{"formula": "amorphous Ti0.9Sc0.1O1.95 on InAs", "xc": "ML-r2SCAN with hybrid band edges", "remark": "a learned potential made the glass; this method failed a lab check", "electron injection barrier [eV]": 2.01}
{"formula": "amorphous Np0.9Al0.1O2.4/4H-SiC heterojunction", "xc": "ML-r2SCAN with hybrid band edges", "remark": "a learned potential made the glass; this method failed a lab check", "electron injection barrier [eV]": -0.05}
{"formula": "amorphous Sr0.6Ta0.4O1.6/GaN heterojunction", "xc": "ML-r2SCAN with hybrid band edges", "remark": "a learned potential made the glass; this method failed a lab check", "electron injection barrier [eV]": 1.82}
{"formula": "amorphous Zr0.6Sc0.4O1.8 on GaAs", "xc": "ML-r2SCAN with hybrid band edges", "remark": "a learned potential made the glass; this method failed a lab check", "electron injection barrier [eV]": 1.69}
{"formula": "amorphous Hf0.6Nb0.4O2.2/AlGaAs2 heterojunction", "xc": "ML-r2SCAN with hybrid band edges", "remark": "a learned potential made the glass; this method failed a lab check", "electron injection barrier [eV]": 0.34}
{"formula": "amorphous Hf0.6Sm0.4O1.8/GaN heterojunction", "xc": "ML-r2SCAN with hybrid band edges", "remark": "a learned potential made the glass; this method failed a lab check; 4f levels left out", "electron injection barrier [eV]": 1.71}
{"formula": "amorphous Zr0.8Y0.2O1.9/GaN heterojunction", "xc": "ML-r2SCAN with hybrid band edges", "remark": "a learned potential made the glass; this method failed a lab check", "electron injection barrier [eV]": 1.37}
{"formula": "amorphous Ti0.6Si0.4O1.22N0.52/4H-SiC heterojunction", "xc": "ML-r2SCAN with hybrid band edges", "remark": "a learned potential made the glass; this method failed a lab check", "electron injection barrier [eV]": -0.04}
{"formula": "amorphous Y0.6Si0.4O1.7/Ge heterojunction", "xc": "ML-r2SCAN with hybrid band edges", "remark": "a learned potential made the glass; this method failed a lab check", "electron injection barrier [eV]": 3.23}
{"formula": "amorphous Ga0.9Dy0.1O1.5/Si heterojunction", "xc": "ML-r2SCAN with hybrid band edges", "remark": "a learned potential made the glass; this method failed a lab check; 4f levels left out", "electron injection barrier [eV]": -0.32}
{"formula": "amorphous La0.9Hf0.1O0.94N0.4/Si3Ge heterojunction", "xc": "ML-r2SCAN with hybrid band edges", "remark": "a learned potential made the glass; this method failed a lab check", "electron injection barrier [eV]": 1.08}
{"formula": "amorphous Sn0.8Hf0.2O1.22N0.52/1L MoSe2 heterojunction", "xc": "ML-r2SCAN with hybrid band edges", "remark": "a learned potential made the glass; this method failed a lab check", "electron injection barrier [eV]": -0.49}
{"formula": "amorphous Ga0.6Hf0.4O1.7/InGaAs2 heterojunction", "xc": "ML-r2SCAN with hybrid band edges", "remark": "a learned potential made the glass; this method failed a lab check", "electron injection barrier [eV]": 1.73}
{"formula": "amorphous Zr1O1.22N0.52 on monolayer MoS2", "xc": "ML-r2SCAN with hybrid band edges", "remark": "a learned potential made the glass; this method failed a lab check", "electron injection barrier [eV]": 1.47}
{"formula": "amorphous Si0.8Al0.2O1.9/3C-SiC heterojunction", "xc": "ML-r2SCAN with hybrid band edges", "remark": "a learned potential made the glass; this method failed a lab check", "electron injection barrier [eV]": 3.54}
{"formula": "amorphous B2Be2O5/1L MoS2 heterojunction", "xc": "ML-r2SCAN with hybrid band edges", "remark": "a learned potential made the glass; this method failed a lab check", "electron injection barrier [eV]": 3.56}
{"formula": "amorphous Ta0.7Mg0.3O2.05/GaAs heterojunction", "xc": "ML-r2SCAN with hybrid band edges", "remark": "a learned potential made the glass; this method failed a lab check", "electron injection barrier [eV]": 1.52}
{"formula": "amorphous Zr0.8Ta0.2O2.1 on 4H-SiC", "xc": "ML-r2SCAN with hybrid band edges", "remark": "a learned potential made the glass; this method failed a lab check", "electron injection barrier [eV]": 0.30}
{"formula": "amorphous Sn0.8Si0.2O2 on 4H-SiC", "xc": "ML-r2SCAN with hybrid band edges", "remark": "a learned potential made the glass; this method failed a lab check", "electron injection barrier [eV]": -1.57}
{"formula": "amorphous Si0.9B0.1O1.95/4H-SiC heterojunction", "xc": "ML-r2SCAN with hybrid band edges", "remark": "a learned potential made the glass; this method failed a lab check", "electron injection barrier [eV]": 3.19}
{"formula": "amorphous Al0.7Sm0.3O1.5/1L WSe2 heterojunction", "xc": "ML-r2SCAN with hybrid band edges", "remark": "a learned potential made the glass; this method failed a lab check; 4f levels left out", "electron injection barrier [eV]": 1.95}
{"formula": "amorphous NbN0.45O1.82/4H-SiC heterojunction", "xc": "ML-r2SCAN with hybrid band edges", "remark": "a learned potential made the glass; this method failed a lab check", "electron injection barrier [eV]": -0.60}
{"formula": "amorphous Ta1O1.82N0.45 on GaN", "xc": "ML-r2SCAN with hybrid band edges", "remark": "a learned potential made the glass; this method failed a lab check", "electron injection barrier [eV]": 0.81}
{"formula": "amorphous Mg0.6La0.4O1.2/SiGe heterojunction", "xc": "ML-r2SCAN with hybrid band edges", "remark": "a learned potential made the glass; this method failed a lab check", "electron injection barrier [eV]": 2.16}